Neural-network predictions for materials that may not exist (not first-principles results)

We ran ML-DFT-r2SCAN on the (001) surface of AcSc3S6 (space group P21/m) and found that its direction-averaged surface stress (tensile positive) is 0.38 N/m.
We ran ML-r2SCAN+rVV10 on C2H6AuO2AsSe2 (space group P-1) and found that its electron effective mass m_e* along the c direction is 0.79 mₑ.
When Pd2CuAs (space group P4mm) is calculated with ML-DFT-r2SCAN, the estimated E_g^SOC is 0.00 eV.
We ran ML-DFT-r2SCAN on CaMg2MnSe4 (space group Pccm) and found that its c-axis hole effective mass is 1.46 mₑ.
We ran ML-DFT-r2SCAN on CaTi6CrGa9Cu9 (space group Immm) and found that its ρλ along the most favorable axis is 22.5 ×10⁻¹⁶ Ω m².
We ran ML-r2SCAN shifted to the HSE06 gap on Rb6HgF8 (space group R-3) and found that its direct absorption coefficient at 589 nm is 0.0 per μm.
We ran ML-r2SCAN+rVV10 on La3TbTlP3S12 (space group P-1) (remark: 4f levels left out) and found that its estimated direct band gap deformation potential ∂E_g,dir/∂ln V is 1.15 eV.
When SrPtGa2Ge (space group Imm2) is calculated with ML-DFT-r2SCAN, the ε′(633 nm) is 3.7.
We ran ML-r2SCAN+rVV10 on CsRbAu2Br3Cl3 (space group I4/mmm) and found that its zero-point vibrational energy is 20.2 meV/atom.
When CuPd2S4 (space group P2/m) is calculated with ML-DFT-r2SCAN, the electronic band gap at the r2SCAN level without SOC is 0.18 eV.
We ran ML-r2SCAN+rVV10 on Rh (100) (Fm-3m)/CdTe (110) (F-43m) and found that its minimum atom–atom distance between film and substrate is 2.61 angstrom.
When HfZrTe14IrRu3 (space group F-43m) is calculated with ML-DFT-r2SCAN, the mean ε2 over 800–2500 nm (interband only, no Drude term) is 13.2.